Rough figures, taken from calculations and perturbed at random

- HfZrO4 [Pc], first-neighbour pair formed by a single N atom replacing O and Y substituting for Zr, an ordered alloy: approximate HSE06 ε(+1/0) − E_V 2.1 eV